Estimates from a network trained on simulations for known or invented materials.

formula & space group & system & theory & remark & result \\
\hline
CaSr$_2$BaO$_4$ & Pca2$_1$ & (210) slab & ML-r²SCAN & - & estimated E$_g$(surface) 2.65 eV \\
Rh$_7$La$_4$Sb$_6$ & Im-3m & - & ML-r²SCAN & - & Pugh's ratio B/G 2.45 \\
Ir$_3$RhCa$_2$Sb$_4$ & P-4m2 & - & ML-r²SCAN & - & maximum spin moment within an atomic sphere 0.35 Bohr magnetons \\
Cu3RhB2 & Cmce & - & ML-r²SCAN & - & lowest bare plasma energy over all polarisations 2.76 eV \\
Mn$_2$Pr$_4$Sr$_2$Te$_5$S$_5$ & P-4 & - & ML-r²SCAN & - & zero-point energy correction 25.5 meV per atom \\
Cr$_5$Bi$_{14}$O$_{36}$ & C2 & (100) slab, from the bulk band edges & ML-HSE & - & conduction band minimum below the vacuum level 4.26 eV \\
a-Zr$_{0.9}$Ca$_{0.1}$O$_{0.316}$N$_{1.056}$ & - & - & ML-r²SCAN+rVV10 & a learned potential made the glass & average cation coordination number 5.58 \\
GaZn$_2$CaGe & Imm2 & - & ML-r²SCAN & - & lowest bulk plasmon energy 13.6 eV \\
Ag2BeSiTe4 & I-42m & - & ML-r²SCAN and r²SCAN+rVV10 & - & optical reflectivity at photon energies below E$_g$ 0.260 \\
SnMnBeO$_4$ & P4$_1$22 & - & ML-r²SCAN+U & - & elastic modulus 180 GPa \\
amorphous 83.5Al$_2$O$_3$·16.5GeO$_2$ & - & - & ML-r²SCAN with HSE06's shift & a learned potential made the glass; this method failed a lab check & refractive index at a wavelength of 633 nm 1.697 \\
RbBr$_2$F$_{11}$ & Pnma & - & ML-r²SCAN & - & formation enthalpy with spin-orbit coupling -1.29 eV per atom \\
Ru$_3$Zr$_2$Ca & P4/mmm & - & ML-r²SCAN & - & spectral extent of optical hyperbolicity 0.000 eV \\
Bi$_3$TaO$_8$ & Pc & - & ML-r²SCAN & - & energy distance from the lowest conduction band to the next 0.22 eV \\
Ba3Pt20P6 & Fm-3m & - & ML-r²SCAN & - & V/N 17.4 A^3/atom \\
Rh$_{15}$CoMg$_8$O$_{32}$ & P-1 & - & ML-HSE & - & spontaneous magnetization 0.026 T \\